Machine-learning estimates for materials that may not exist (not simulated directly)

We ran ML-DD-RSH-CAM on an In atom occupying a Cd lattice site in copper cadmium germanium sulfide (Cu$_2$CdGeS$_4$) (Pmn2$_1$) (remark: further charges may be stable) and found that its (+1/0) level relative to the valence band maximum is 2.1 eV.
When a Li atom occupying a Ca lattice site in triclinic CaGe$_2$O$_5$ is calculated with ML-HSE06 (remark: further charges may be stable), the (+1/0) level relative to the valence band maximum is 0.2 eV.
When Gd on Tl's site in Tl2HfSe3 (P21/m) is calculated with ML-HSE06 (remark: further charges may be stable; 4f levels left out), the (+1/0) level relative to the valence band maximum is 1.0 eV.
We ran ML-r²SCAN with HSE06 band edges on a Mg atom occupying a Cu lattice site in CuRhO$_2$ (R$\bar{3}$m) (remark: further charges may be stable) and found that its (+1/0) level relative to the valence band maximum is 2.1 eV.
When S on Cl's site in AlICl6 (P21) is calculated with ML-DD-RSH-CAM (remark: further charges may be stable), the (+1/0) level relative to the valence band maximum is 1.8 eV.
We ran ML-DD-RSH-CAM on a native O interstitial in Al$_3$NbO$_6$ (P1) (remark: further charges may be stable) and found that its (+1/0) level relative to the valence band maximum is 0.8 eV.
We ran ML-r²SCAN with HSE06 band edges on a La atom occupying a Ca lattice site in LiCa$_4$AlAs$_4$ (P2$_1$) (remark: further charges may be stable) and found that its (+1/0) level relative to the valence band maximum is 1.6 eV.
When a Ti atom occupying an Al lattice site in titanite-type CaAlSiO$_4$F is calculated with ML-HSE06 (remark: further charges may be stable), the (+1/0) level relative to the valence band maximum is 3.4 eV.